Estimates, from a fitted model

# ML-estimated shear modulus G [GPa]; ML-estimated compression modulus [GPa]
InZn₂B₂ = 55, 100
MnHfGeS₅ = 25.0, 42.7
V₀.₄₅Nb₀.₅₅ = 38.9, 156
WSnF₆ = 11.8, 17.0
FeZrV = 48.2, 143
Ti3GaInN = 84, 154
Ti3AlN = 91, 155
FeMg₃Li₃Ge₃N₈ = 67, 120
Li0.8K0.2F = 32.1, 51
La2SnSi9 = 43.3, 84
Ti₂Ta (space group Fd3̄m) = 26.7, 129
vanadium digermanide (VGe₂) = 107, 135
SiBMo = 177, 239
Ni₂Sn₁.₃₂Zr₁.₆₈ = 67, 144
IN = 6.3, 10.0
Al0.8Co6.32W0.8712Mo0.0088 = 102, 209
YRb₃H₄O₄ = 14.4, 27.9
Ti3Si0.05Ge0.95C2 = 135, 187
Ba₀.₉₂Ni₄Sb₈Sn₄ = 43.2, 80
nickel dihydride (NiH₂) = 60, 144
Pb₂TiLi₂Se₇ = 13.1, 29.8
PtRhCr = 120, 228
Pt₄O₁₁ = 63, 121